compound, symmetry, system, theory, remark, result
amorphous Si48Cu40Y12 oxide, -, -, ML-r2SCAN+rVV10, a learned potential made the glass, Young modulus 74 GPa
single-layer h-BN/TiS₂ interface, -, -, ML-r2SCAN+rVV10 with HSE06 band edges, this method failed a lab check, n-type Schottky barrier 3.99 eV
Ti6BiB4S, P63/mmc, -, ML-r²SCAN, -, plasma frequency 3.07 eV
crystalline W₃ZrC₄ electrode on amorphous Al₂O₃, -, -, ML-r²SCAN, a learned potential made the glass; this method failed a lab check, EWF 3.97 eV
TbB₄ (terbium boride), "P4/mbm, no. 127", "vacancy-mediated boron self-diffusion, path: the easiest", ML-r2SCAN on a learned potential's paths, -, migration energy 0.98 eV
"trigonal La₂O₂S (0001) deposited on orthorhombic Ag₂BaSnS₄ (001), lattice match 2", -, -, ML-r2SCAN+rVV10 with HSE06 band edges, -, valence band offset ΔEv (positive if lower in the substrate) -1.17 eV
perovskite VScO₃, -, -, ML-r2SCAN+U, -, electron band mass 4.6 m_0
Ac₂Si₂S₇, "P1̄, no. 2", (11̄0) surface, ML-r2SCAN+rVV10, -, ionization potential 5.99 eV
ZnMgGeSe₄, "I4̄, no. 82", -, ML-HSE, -, estimated energy band gap 2.65 eV
Zn₇CaTe₈O₃₂, "C2, no. 5", -, ML-r²SCAN, -, modulus of rigidity (G) 56 GPa
rhombohedral PdCoO₂ (011̄2)/rhombohedral Sb₂Te₂Se (0001), -, -, ML-r2SCAN+rVV10 with HSE06 band edges, this method failed a lab check, n-type Schottky barrier -0.12 eV
WAgPO₆, "P3̄1c, no. 163", -, ML-r²SCAN, -, bulk modulus B0 84 GPa
NaSiBO₄, "P6̄m2, no. 187", "(112̄0) surface, from the bulk band edges", ML-HSE, -, ionization potential 8.70 eV
Bi₉Sr₁₄Ba₇K₃Se₉, "R3, no. 146", -, ML-r²SCAN, -, modulus of rigidity (G) 19.1 GPa
amorphous Al42Pr40Si10La8 oxide, -, -, an ML model of a learned potential, -, ρ 4.70 g/cm3
SnGeO₃, "R3̄, no. 148", -, ML-r2SCAN and r2SCAN+rVV10, -, εs 9.8
In20As3P9S12, Pmm2, -, ML-r2SCAN+rVV10, -, modulus of rigidity (G) 19.4 GPa
ordered Ba₀.₅Sr₀.₅HfO₃, "Fm3̄m, no. 225", (111) surface, ML-r²SCAN, -, ionization potential 4.52 eV
Sb(0001) on Hf-ended SrHfO3(101) (orthorhombic perovskite structure), -, -, ML-r2SCAN+rVV10, this method failed a lab check, separation work 0.44 J m⁻²
amorphous Ga₀.₉₄P₀.₀₆O₀.₈₁N₀.₅, -, -, ML-r2SCAN+rVV10, a learned potential made the glass, ρ 5.10 g/cm3
Cd₂Na₂Se₂Te, "C2/m, no. 12", -, ML-r2SCAN+rVV10, -, electron band mass 0.200 m_0
PtMoBi₂AlCa₂, "Immm, no. 71", -, ML-r²SCAN, -, bulk modulus B0 62 GPa
Mg8CdN6, P63/mcm, "(11-20) surface, from the bulk band edges", ML-r²SCAN, -, ionization potential 4.10 eV
Ce₂Ge₂O₇, "Imm2, no. 44", -, ML-DD-RSH-CAM with spin-orbit coupling, -, estimated energy band gap 4.52 eV